Estimates, from a fitted model

Meanwhile, the ML-estimated thermal expansion coefficient of Na3Ag9Bi4O12 is 22.9 10⁻⁶/K.